Rb2LiAlF6 [Fm-3m] by ML-r2SCAN -> hole density of states mass 16.8 m_e
yttrium monosilicate [I41/amd], temperature: 300 K by ML-r2SCAN -> lattice thermal diffusivity 2.11 mm²/s
Ca3 Hf2 O7 [Cmc21] by ML-r²SCAN shifted to the HSE06 gap -> birefringence at long wavelengths 0.0184
Ir1 Mn1 Pt6 [P4/mmm] by ML-r2SCAN -> states at the Fermi level 1.06 per eV per atom
Ac2 Ag1 Br8 Cs1 [P2/m] by ML-r2SCAN -> distance to the next conduction band 0.51 eV
Sb2MnRu [P4/mmm] by ML-r2SCAN -> hydrostatic bulk modulus 100 GPa
Ba3 P2 Y1 [C2/m] by ML-r2SCAN -> resistivity times mean free path 96 ×10⁻¹⁶ Ω m²
Ag2 Ba2 Ca1 [P4/mbm] by ML-r2SCAN -> mean sound speed 1.64 km/s
Ag2 Ba1 O3 Se1 Sn1 [P1] by ML-r²SCAN + spin-orbit coupling -> r2SCAN gap with the coupling 0.78 eV
P10H10N4O2S2 [P-1] by ML-r²SCAN + spin-orbit coupling -> conduction spin splitting 0.0 meV
barium perrhenate [P-3m1] by ML-r²SCAN+rVV10 shifted to the HSE06 gap -> birefringence at long wavelengths 0.0148
Cu5 Pd1 Se5 [P-1] by ML-r2SCAN -> highest plasma frequency 3.11 eV